Machine-learning estimates, not calculations

- Hf0.5Zr0.5O2 in hafnia's polar orthorhombic form, with Hf and Zr in alternate (001) planes, nearest-neighbour pair of the As_O substitutional defect and Ba on the Zr sublattice: surrogate HSE06 (remark: shallow levels aren't counted) energy of the +1/-1 transition above the valence band top 2.61 eV
- wurtzite ZnO (space group P6_3mc, no. 186), pair made of interstitial vanadium and interstitial cobalt: ML-predicted HSE (remark: shallow levels aren't counted) (5+/4+) transition level above the valence band 0.52 eV
- β-Ga2O3, first-neighbour pair formed by Cl at an interstitial site and F substituting for O: ML-HSE06 (remark: shallow levels aren't counted) transition level above valence band (+2/+1) 2.27 eV
- polar orthorhombic HfO2, interstitial O immediately neighbouring the Se-on-O substitution: ML-estimated HSE06 (remark: shallow levels aren't counted) -2/-4 thermodynamic level (from VBM) 5.94 eV
- β-Si3N4, Mn replacing a Si atom paired with substitutional S on the N sublattice: ML-HSE06 (remark: shallow levels aren't counted) thermodynamic charge transition level (-2/-3) from the valence band 5.6 eV
- 4H-SiC (space group P63mc), interstitial Cr next to interstitial Li: estimated HSE06 (remark: shallow levels aren't counted) E(+1/0) − E_VBM 2.45 eV
- wurtzite AlN, Ge_Al-Re_Al pair: estimated HSE06 (remark: shallow levels aren't counted) (-1/-2) level measured from the valence band maximum 5.07 eV